Note: every value here is a machine-learned estimate of the named method's result; none was calculated or measured. Some random noise has been added.

For MoTe₂ monolayer containing Al substituting for Te and a single Sc adatom as nearest neighbours, the neutral-pair binding energy expected from surrogate HSE06 is 0.6 eV.
The short answer is that the surrogate r2SCAN best-site segregation energy (interface minus semiconductor interior) for an extra S atom between lattice sites at the interface between Lu₃Si₅ and Ge (111) (remark: an idealized interface) is -3.6 eV.
As for Tl (0001) on B-terminated W₂B (001) with H at a dose of 8.9e14 cm^-2 where the two meet (remark: this method has passed no lab check, and failed one on pairs that react), the relaxed separation work (lower of the values for leaving the impurity on the film or on the substrate) with surrogate r2SCAN+rVV10 comes out at about 1.1 J m-2.
The surrogate HSE06 data give the pairwise binding energy for an added F atom on top of the layer and an added Nb atom on top of the layer side by side in MoS₂ monolayer (remark: all defects neutral) as 3.7 eV.
Here the binding energy (positive if they attract) (between neutral defects) for H on As's site next to Zn on B's site in cubic BAs (F-43m) is given by surrogate HSE06 as 2.0 eV.
The surrogate r2SCAN value of the dopant segregation energy for the F_i defect at the boundary between Si (111) and a film of TiGe₂ (C54) (remark: an idealized interface) is -1.4 eV.
Density functional theory with surrogate r2SCAN+rVV10 puts the relaxed work of separation (cost per unit area of detaching the film, with the impurity on the more favourable face) for Al (001)/TaSi₂ (112̄1) with O at a coverage of 3/4 ML between film and substrate (remark: this method has passed no lab check, and failed one on pairs that react) at about 1.05 J m-2.
